Estimates for ideal, clean interfaces

Q: What does ML-estimated r2SCAN+rVV10 give for Ni$_{3}$C(11$\bar{2}$3) deposited on Mg$_{2}$Sn(111) (remark: this method failed a lab check: work of separation)?
A: The ideal work of separation is 1.98 J/m².

Q: What does ML-estimated r2SCAN+rVV10 give for P4/mmm TaRu(101) on Fm-3m YB12(110)?
A: The ideal work of separation is 5.16 J/m².

Task: estimate the ML-estimated r2SCAN+rVV10 result for the interface between Nb(110) and N-terminated TaN(11$\bar{2}$1) (ε-TaN structure) (remark: this method has passed no lab check, and failed one on pairs that react).
Answer: ideal work of separation 3.98 J/m²

Task: estimate the ML-estimated r2SCAN+rVV10 result for the interface between Pb(001) and Si$_{3}$N$_{4}$(10$\bar{1}$0) (β-silicon nitride structure) (remark: this method failed its lab check).
Answer: ideal work of separation 0.62 J/m²

Q: What does ML-estimated r2SCAN+rVV10 give for Nd(0001) deposited on NbIr$_{3}$(111)?
A: The ideal work of separation is 3.78 J/m².

Q: What does ML-estimated r2SCAN+rVV10 give for F-43m BeTe(110) on P63/mmc YSF(10-10)?
A: The ideal work of separation is 0.73 J/m².

Q: What does ML-estimated r2SCAN+rVV10 give for P-62m TaN(10-10) on P4/nmm HfSiS(001)?
A: The ideal work of separation is 1.84 J/m².

Task: estimate the ML-estimated r2SCAN+rVV10 result for ScPO$_{4}$(110) deposited on ZnF$_{2}$(101).
Answer: ideal work of separation 1.21 J/m²

Task: estimate the ML-estimated r2SCAN+rVV10 result for Mo$_{3}$Si(100) deposited on HfSiS(001).
Answer: ideal work of separation 1.87 J/m²

Q: What does ML-estimated r2SCAN+rVV10 give for Na$_{3}$P(0001) deposited on RbSmSe$_{2}$(10$\bar{1}$4)?
A: The ideal work of separation is 0.49 J/m².

Q: What does ML-estimated r2SCAN+rVV10 give for rhombohedral GeTe(11$\bar{2}$0) deposited on ScTaO$_{4}$(110)?
A: The ideal work of separation is 0.46 J/m².

Q: What does ML-estimated r2SCAN+rVV10 give for Sr(10$\bar{1}$1) deposited on Pd(111)?
A: The ideal work of separation is 2.91 J/m².